Within ML-r2SCAN, HfPdRuGa (P31m) is found to have an interband ε2 (2 eV) of 15.7.